A fitted model's guesses (not calculations):

| formula | symmetry | functional | result |
|---|---|---|---|
| Ba2MgFe | P4/mmm, #123 | ML-r2SCAN meta-GGA | Drude plasma frequency 2.63 eV |
| Ba3LaIn4 | Cmmm, #65 | ML-r2SCAN+rVV10 | Drude plasma frequency 3.16 eV |
| Cu3Y | Pm-3m, #221 | ML-r2SCAN, from the Fermi surface | ⟨ħω_p⟩ 5.98 eV |
| Y9Cu8Si11Pd | R-3m, #166 | ML-r2SCAN meta-GGA | Drude plasma frequency 2.67 eV |
| CaThSe2 | Fd-3m, #227 | ML-r2SCAN meta-GGA | Drude plasma frequency 3.86 eV |
| ZrAuPd2 | I4/mmm | ML-r2SCAN meta-GGA | Drude plasma frequency 4.49 eV |
| Sc2Au5Ge3 | P2, #3 | ML-r2SCAN meta-GGA | Drude plasma frequency 2.74 eV |
| ZrUNb3B4Mo | Cmmm, #65 | ML-r2SCAN meta-GGA | Drude plasma frequency 2.90 eV |